These calculated values have been blurred a little, so none is exact

Formula & Case & Functional & Remark & Binding energy of the neutral pair [eV] \\
\hline
monoclinic HfO2 & V_O defect as a nearest neighbour of the Ca_Hf substitutional defect & approximate HSE06 & the host may rearrange around Ca_Hf(0) & 6.64 \\